Task: estimate the ML-HSE06 result for AgBi5Nb4O18 (Cm).
Answer: optical index n 2.30

Task: estimate the ML-r2SCAN and r2SCAN+rVV10 result for Sr$_2$HfSe$_3$S (Immm).
Answer: optical index n 2.61

Q: What does ML-HSE06 give for Sn(SO3)2 (Pa-3)?
A: The optical index n is 1.657.

Q: What does ML-HSE06 give for CaSiF6 (R-3m)?
A: The optical index n is 1.414.

Q: What does ML-r2SCAN give for Zn$_4$OSe$_2$S (I-42m)?
A: The optical index n is 2.45.

Q: What does ML-r2SCAN+U and HSE06 give for MnW$_3$O$_{12}$ (P42$_1$2)?
A: The optical index n is 2.34.

Q: What does ML-r2SCAN give for TmAlO$_3$ (P-1)?
A: The optical index n is 1.86.

Q: What does ML-r2SCAN give for NiHf$_2$O$_5$ (Cmcm)?
A: The optical index n is 2.04.